# Neural-network predictions for known or invented materials (not simulated directly)

ML-r2SCAN+rVV10 gives K₂Hf₃Cu₆As₃P₄Ir₃ (100) (P2₁/m) a surface energy of 0.69 J/m2.

ML-DFT (r2SCAN) gives Pd₁₅AlSn₄ (P4/mmm) a shear modulus of 59 GPa.

ML-r2SCAN with HSE06's shift gives amorphous B58Cr38Si4 oxide (remark: a learned potential made the glass; this method failed a lab check) an estimated Tauc gap of 4.05 eV.

ML-DFT (r2SCAN) predicts that Nb₃Mo₂Rh (110) (P4/mmm) has a work function of 4.44 eV.